Machine-learning estimates, not calculations

Crystal  Theory  Remark  W_sep [J/m²]
tetragonal Zr3Te(110)/tetragonal BiOBr(001) interface  ML-predicted r2SCAN+rVV10  this method failed a lab check: work of separation  1.48
interface between Hf(0001) and KCl(001)  ML-predicted r2SCAN+rVV10  this method failed a lab check: a work of adhesion's change between two substrates  0.53
hexagonal LaCu2(0001)/bcc Li(110) interface  ML-predicted r2SCAN+rVV10  -  1.81
tetragonal Sn(100)/cubic LuPd(110) interface  ML-predicted r2SCAN+rVV10  -  2
tetragonal Cu2ZnSnSe4(100)/tetragonal AgGaS2(101) interface  ML-predicted r2SCAN+rVV10  -  0.88
tetragonal V3B2(100)/orthorhombic SiSe2(110) interface  ML-predicted r2SCAN+rVV10  this method failed a lab check: work of separation  2.1
cubic ZrMo2(110)/hexagonal NbAu2(10-10) interface  ML-predicted r2SCAN+rVV10  -  4.81
α-MoB(001)/hexagonal GaN(10-10) interface  ML-predicted r2SCAN+rVV10  this method failed a lab check: work of separation  2.18
C2/c Ba2ZnO3(001) on Pbam PbZrO3(001)  ML-predicted r2SCAN+rVV10  -  1.71
Pm-3m MgAu(110) on Pa-3 CuS2(110)  ML-predicted r2SCAN+rVV10  -  1.39
Im-3m Cr(110) on P4mm PbTiO3(100)  ML-predicted r2SCAN+rVV10  this method failed a lab check: work of separation  2.28
hexagonal SrAg5(0001)/cubic Ir(111) interface  ML-predicted r2SCAN+rVV10  -  3.16
fluorite-type NiSi2(111)/rhombohedral RbLuS2(0001) interface  ML-predicted r2SCAN+rVV10  this method failed a lab check: work of separation  0.43
X1-La2SiO5(010)/triclinic Te3SeO8(001) interface  ML-predicted r2SCAN+rVV10  -  0.61
fcc Cu(110)/orthorhombic LaYO3(001) interface  ML-predicted r2SCAN+rVV10  this method failed a lab check: work of separation  1.61
tetragonal NbPd3(001)/rhombohedral KSmS2(10-11) interface  ML-predicted r2SCAN+rVV10  this method failed a lab check: work of separation  1.26
cubic Fe(100)/orthorhombic PtGeSe(010) interface  ML-predicted r2SCAN+rVV10  this method failed a lab check: work of separation  1.93
hexagonal HfB2(10-11)/tetragonal MoSi2(001) interface  ML-predicted r2SCAN+rVV10  -  3.4
rhombohedral GaBO3(10-14)/orthorhombic GeS(100) interface  ML-predicted r2SCAN+rVV10  -  0.45
interface between Be(0001) and NaF(110)  ML-predicted r2SCAN+rVV10  this method failed a lab check: a work of adhesion's change between two substrates  0.54
Im-3m Nb(111) on C2/c PrNbO4(22-1)  ML-predicted r2SCAN+rVV10  this method failed a lab check: work of separation  2.13
orthorhombic PdSi(011)/hexagonal Zr3Al3C5(0001) interface  ML-predicted r2SCAN+rVV10  -  2.68
tetragonal AuI(001)/hexagonal MoS2(0001) interface  ML-predicted r2SCAN+rVV10  -  0.24
I-4 Ni3P(110) on P42/mnm CoGa3(100)  ML-predicted r2SCAN+rVV10  -  2.57